Calculated results with some random noise added

{"compound": "corundum (Al2O3)", "system": "single C atom replacing Al next to one H atom in an interstitial position", "method": "approximate HSE06", "binding energy for all-neutral constituents [eV]": 4.87}
{"compound": "diamond cubic Si", "system": "Bi on Si's site next to interstitial C", "method": "approximate HSE06", "remark": "the host may rearrange around Bi_Si–C_i(0)", "binding energy of the pair in charge state 0 [eV]": 0.63}
{"compound": "alpha-SnO", "space_group": "P4/nmm", "system": "F occupying one O site immediately neighbouring H at an interstitial site", "method": "approximate HSE06", "equilibrium binding energy at the valence band's top [eV]": -0.32}
{"compound": "monoclinic HfO2", "system": "lanthanum in place of one hafnium atom paired with a magnesium atom occupying a hafnium site", "method": "approximate HSE06", "binding energy of the pair in charge state -3 [eV]": 0.08}